Estimates, from a fitted model

Example 2.3. ZnTe0.95O0.05 has an ML-estimated band gap of 1.89 electron-volts.
Example 2.3. BiGaO6W has an ML-estimated band gap of 3.34 electron-volts.